Estimates for ideal, clean interfaces

[ML-predicted r²SCAN+rVV10] film of MgF2(110) (P42/mnm) on KInTe2(211) (I4/mcm): work of separation = 0.48 J/m²
[ML-predicted r²SCAN+rVV10] film of PdCu3(100) (Pm-3m) on BiGaO3(001) (Pcca) (remark: this method failed a lab check: work of separation): work of separation = 1.19 J/m²
[ML-predicted r²SCAN+rVV10] C2/m Al2O3(100) on F-43m LiAlGe(110): work of separation = 0.47 J/m²
[ML-predicted r²SCAN+rVV10] F-43m ZnSe(110) on P-3m1 SrMg2N2(0001): work of separation = 0.59 J/m²
[ML-predicted r²SCAN+rVV10] Pm-3m Ni3Si(110) on R-3c Al2O3(01-12) (remark: this method failed a lab check: work of separation): work of separation = 1.72 J/m²
[ML-predicted r²SCAN+rVV10] film of NbSb2(20-1) (C2/m) on ZrW2(110) (Fd-3m): work of separation = 3.33 J/m²
[ML-predicted r²SCAN+rVV10] Ir(111)/C(110) (diamond type) (remark: this method failed its lab check): work of separation = 4.67 J/m²
[ML-predicted r²SCAN+rVV10] film of BaPd(010) (Cmcm) on CuSe2(101) (Pnnm): work of separation = 2.54 J/m²
[ML-predicted r²SCAN+rVV10] film of Co(10-10) (P63/mmc) on Y4C5(100) (Pbam): work of separation = 2.34 J/m²
[ML-predicted r²SCAN+rVV10] film of La(100) (Fm-3m) on Fe3O4(100) (Fd-3m): work of separation = 2.92 J/m²
[ML-predicted r²SCAN+rVV10] film of ScB2(10-11) (P6/mmm) on TiRu(110) (Pm-3m): work of separation = 4.46 J/m²
[ML-predicted r²SCAN+rVV10] P63/mmc VP(10-10) on P4/nmm TmOI(001) (remark: this method failed a lab check: work of separation): work of separation = 0.24 J/m²
[ML-predicted r²SCAN+rVV10] R-3m HgIn(11-20) on P6/mmm TiB2(10-12): work of separation = 2.24 J/m²
[ML-predicted r²SCAN+rVV10] film of VNi3(101) (I4/mmm) on NbO(100) (Pm-3m): work of separation = 4.28 J/m²
[ML-predicted r²SCAN+rVV10] film of Ta2C(0001) (P-3m1) on CoPt(001) (P4/mmm): work of separation = 6.11 J/m²
[ML-predicted r²SCAN+rVV10] film of BaMoO4(101) (I41/a) on Sr3P4(010) (Fdd2): work of separation = 1.02 J/m²
[ML-predicted r²SCAN+rVV10] film of TaC(100) (Fm-3m) on PrHg(110) (Pm-3m): work of separation = 1.83 J/m²
[ML-predicted r²SCAN+rVV10] film of Tm(10-10) (P63/mmc) on NbIr3(110) (Pm-3m): work of separation = 5.01 J/m²
[ML-predicted r²SCAN+rVV10] CuZn(110)/calcite-type CaCO3(10−14) (remark: this method failed a lab check: a work of adhesion's change between two substrates): work of separation = 0.57 J/m²
[ML-predicted r²SCAN+rVV10] film of ZrW2(100) (Fd-3m) on ZnAs2(100) (P21/c) (remark: this method failed a lab check: work of separation): work of separation = 2.89 J/m²
[ML-predicted r²SCAN+rVV10] film of Ti2O(01-11) (P-3m1) on Ba3As2O8(0001) (R-3m) (remark: this method failed a lab check: work of separation): work of separation = 0.65 J/m²
[ML-predicted r²SCAN+rVV10] P3112 V6C5(0001) on Fm-3m PtIn2(110): work of separation = 2.72 J/m²
[ML-predicted r²SCAN+rVV10] P63/mmc Tm(0001) on Fm-3m BaSe(100) (remark: this method failed a lab check: work of separation): work of separation = 0.94 J/m²
[ML-predicted r²SCAN+rVV10] film of SrSiO3(100) (C2/c) on Ca2Al2O5(010) (Ima2): work of separation = 1.11 J/m²